Surrogate-model predictions

trigonal SiO<sub>2</sub> (10-10) covered by cubic Li (110) by estimated r2SCAN+rVV10 (remark: this method failed a lab check: work of separation) => separation work 3.3 J m-2
cubic Sc<sub>3</sub>InN (110) covered by cubic TiTc (110) by estimated r2SCAN+rVV10 => separation work 2.5 J m-2
Ca (001) in contact with wolframite-type ZnWO<sub>4</sub> (010) by estimated r2SCAN+rVV10 (remark: this method failed a lab check: a work of adhesion's change between two substrates) => ideal work of separation (W<sub>sep</sub>) 1.9 J m-2
cubic MgSc<sub>2</sub>S<sub>4</sub> (110) covered by rhombohedral CdCN<sub>2</sub> (01-12) by estimated r2SCAN+rVV10 => separation work 0.6 J m-2
orthorhombic DyCl<sub>3</sub> (021) covered by hexagonal Pt<sub>2</sub>Si<sub>3</sub> (0001) by estimated r2SCAN+rVV10 (remark: this method failed a lab check: work of separation) => separation work 0.7 J m-2
P6222 NbGe2(0001) on I-42m Cu2CdSiTe4(001) by estimated r2SCAN+rVV10 (remark: this method failed a lab check: work of separation) => separation work 1.2 J m-2
hexagonal BN (0001) covered by tetragonal CaO<sub>2</sub> (001) by estimated r2SCAN+rVV10 => separation work 0.4 J m-2
4H SiC (11-20) covered by cubic YbHg (110) by estimated r2SCAN+rVV10 (remark: this method failed a lab check: work of separation) => separation work 2.2 J m-2